Surrogate-model predictions

GaN, O_N–V_N complex in the +4 charge state, wurtzite / ML-estimated HSE06 / migration energy: 2.32 eV